A fitted model's guesses for materials that may not exist (not calculations)

With ML-r2SCAN+rVV10, we obtain for amorphous Ag62Te38 (remark: a learned potential made the glass) a Young's modulus of 38.0 GPa.
With ML-r2SCAN+rVV10, we obtain for B2O3-WO3-Nb2O5 glass (21.4 mol% WO3 and 6.2 mol% Nb2O5, balance B2O3) (remark: a learned potential made the glass) a Young's modulus of 34.3 GPa.
Calculations on amorphous S93La7 oxide with ML-r2SCAN+rVV10 (remark: a learned potential made the glass) yield a Young's modulus of 42.2 GPa.
With ML-r2SCAN+rVV10, we obtain for ZrO2-TiO2-HfO2-Y2O3 glass (molar ratio 46.7:25:19.6:8.7) (remark: a learned potential made the glass) a Young's modulus of 134 GPa.
Calculations on amorphous Al82Ge7Si6B5 oxide with ML-r2SCAN+rVV10 (remark: a learned potential made the glass) yield a Young's modulus of 147 GPa.
Calculations on Ta2O5-Bi2O3-GeO2 glass (molar ratio 57.7:22.5:19.8) with ML-r2SCAN+rVV10 (remark: a learned potential made the glass) yield a Young's modulus of 77 GPa.
With ML-r2SCAN+rVV10, we obtain for In2O3-ZnO-Al2O3-Ga2O3 glass (molar ratio 49.6:37.4:9.8:3.3) (remark: a learned potential made the glass) a Young's modulus of 108 GPa.
Calculations on amorphous Zr45Si31Al20B4 oxide with ML-r2SCAN+rVV10 (remark: a learned potential made the glass) yield a Young's modulus of 105 GPa.
Calculations on Se47In31S22 glass with ML-r2SCAN+rVV10 (remark: a learned potential made the glass) yield a Young's modulus of 30.0 GPa.
With ML-r2SCAN+rVV10, we obtain for B0.59Si0.37Al0.04O0.46N0.82 glass (remark: a learned potential made the glass) a Young's modulus of 127 GPa.
With ML-r2SCAN+rVV10, we obtain for Si0.32N0.59H0.09 glass (mass density 2.403 g cm⁻³) (remark: a learned potential made the glass) a Young's modulus of 185 GPa.
Calculations on B69C19N12 glass (mass density 2.463 g cm⁻³) with ML-r2SCAN+rVV10 (remark: a learned potential made the glass) yield a Young's modulus of 340 GPa.